Machine-learning estimates for possibly hypothetical materials.

- GaSi2Sb [R-3m, #166]: ML-r2SCAN+rVV10 second-order elastic constant C33 125 GPa
- Th2SmB2 [Cmmm]: ML-DFT-r2SCAN second-order elastic constant C33 100 GPa
- Mg2ZrTiAs4 [P2/m, #10]: ML-DFT-r2SCAN second-order elastic constant C33 138 GPa
- FeNiO2 [Cmcm]: ML-r2SCAN+U second-order elastic constant C33 311 GPa
- Cd2OBr2 [Ibam, #72]: ML-r2SCAN+rVV10 second-order elastic constant C33 69 GPa
- La2HfSnN2O4 [P1, #1]: ML-DFT-r2SCAN second-order elastic constant C33 252 GPa
- Cs3In2SbPtI8 [Cm, #8]: ML-r2SCAN+rVV10 second-order elastic constant C33 23 GPa
- TiZn3Fe2Se3O4 [P-1, #2]: ML-r2SCAN and PBEsol+U second-order elastic constant C33 104 GPa
- Ba10Sr2P3O21F [Cm, #8]: ML-DFT-r2SCAN second-order elastic constant C33 118 GPa
- Zr2NiCd3 [P6_3/mmc, #194]: ML-DFT-r2SCAN second-order elastic constant C33 165 GPa
- Cr10Ge6Zn [P-31m, #162]: ML-DFT-r2SCAN second-order elastic constant C33 188 GPa
- MgRu4Ir4 [Cmmm, #65]: ML-DFT-r2SCAN second-order elastic constant C33 494 GPa
- Ba4ZrIn2 [R-3m, #166]: ML-DFT-r2SCAN second-order elastic constant C33 40 GPa
- Ta5Cr6Fe4SiRh6 [P-42m]: ML-DFT-r2SCAN second-order elastic constant C33 321 GPa
- Sr2SiIn2 [C2/m, #12]: ML-DFT-r2SCAN second-order elastic constant C33 69 GPa
- Y8GeSc3O4 [R-3m]: ML-r2SCAN+rVV10 second-order elastic constant C33 142 GPa
- CaZnF4 [I4_1/a, #88]: ML-DFT-r2SCAN second-order elastic constant C33 108 GPa
- Sr2MgAlN3 [P2_12_12_1, #19]: ML-DFT-r2SCAN second-order elastic constant C33 168 GPa
- Zn4NiSe5 [P1, #1]: ML-DFT-r2SCAN second-order elastic constant C33 103 GPa
- Ca2AlLa2 [R3, #146]: ML-DFT-r2SCAN second-order elastic constant C33 50 GPa
- La2SbSe [P4/mmm]: ML-r2SCAN+rVV10 second-order elastic constant C33 164 GPa
- Ca2Gd3Sn5Pt5 [I4]: ML-DFT-r2SCAN second-order elastic constant C33 155 GPa
- HfRh5Zn4 [P4/mmm, #123]: ML-DFT-r2SCAN second-order elastic constant C33 272 GPa
- P4ON6 [Pnnm, #58]: ML-DFT-r2SCAN second-order elastic constant C33 312 GPa
- AgHgF4 [P2_1/c, #14]: ML-DFT-r2SCAN second-order elastic constant C33 87 GPa
- 12R-Ba4ZrRu3O12: ML-DFT-r2SCAN second-order elastic constant C33 242 GPa
- MgPtSn2 [P4/mmm, #123]: ML-DFT-r2SCAN second-order elastic constant C33 116 GPa
- Ba2Sr6Zn9Cu4Pt [P-6m2, #187]: ML-DFT-r2SCAN second-order elastic constant C33 55 GPa
- FePd4Ga3 [P4/mmm, #123]: ML-DFT-r2SCAN second-order elastic constant C33 190 GPa
- SrY2Ge2 [P4/mbm, #127]: ML-DFT-r2SCAN second-order elastic constant C33 107 GPa
- C8H5ClO2 [P-3m1, #164]: ML-r2SCAN+rVV10 second-order elastic constant C33 28 GPa
- Sc4AgPd3 [R-3m, #166]: ML-DFT-r2SCAN second-order elastic constant C33 164 GPa